Surrogate-model predictions

I4/mcm CoSn2(110) on Fd-3m LuIr2(111) | ML-predicted r²SCAN+rVV10 | work of separation 3.3 J/m²